O21Sb2Ta4Zn6 (Cmc21), C_O center, in the growth regime where the defect forms most readily | ML-r2SCAN with HSE06 band edges (remark: further charges may be stable) | formation energy E_f of the defect with charge 0 for a Fermi level at the top of the valence band: 5.74 eV